Machine-learning estimates, not calculations

Within estimated r2SCAN+rVV10, a film of K(110) on Ni2B(101) (remark: this method has passed no lab check, and failed one on pairs that react) is found to have a work of interfacial separation per unit area of 1.35 J/m2.

Within estimated r2SCAN+rVV10, Cu(110) grown on SrF2(110) (remark: this method failed a lab check: work of separation) is found to have an interface separation energy of 0.52 J/m2.

Within estimated r2SCAN+rVV10, a film of V(110) on MoB2(10−14) (remark: this method has passed no lab check, and failed one on pairs that react) is found to have a work of interfacial separation per unit area of 5.14 J/m2.

TiRu(100) grown on AlInAs2(100) [zincblende (110)] was studied in estimated r2SCAN+rVV10 (remark: this method failed a lab check: work of separation), where its interface separation energy equals 3.32 J/m2.

R-3m KLaS2(10-14) on Pc Ag2ZnSiS4(010) was studied in estimated r2SCAN+rVV10, where its interface separation energy equals 0.48 J/m2.

Cu(100) grown on AuSn4(110) was studied in estimated r2SCAN+rVV10, where its interface separation energy equals 2.22 J/m2.

YPt3(111) grown on ZrIr3(111) was studied in estimated r2SCAN+rVV10, where its interface separation energy equals 4.61 J/m2.

a film of Sr(001) on NiSi2(111) was studied in estimated r2SCAN+rVV10 (remark: this method has passed no lab check, and failed one on pairs that react), where its work of interfacial separation per unit area equals 1.85 J/m2.

Within estimated r2SCAN+rVV10, TiGe2(111) grown on MgAl2C2(0001) (remark: this method failed a lab check: work of separation) is found to have an interface separation energy of 1.15 J/m2.

FeRh(110) grown on BaNbO3(100) was studied in estimated r2SCAN+rVV10, where its interface separation energy equals 2.59 J/m2.

Within estimated r2SCAN+rVV10, Im-3m W(110) on P6222 NbGe2(10-10) is found to have an interface separation energy of 3.73 J/m2.

Ag3Sn(100) grown on Ni3Sn4(100) was studied in estimated r2SCAN+rVV10, where its interface separation energy equals 2.11 J/m2.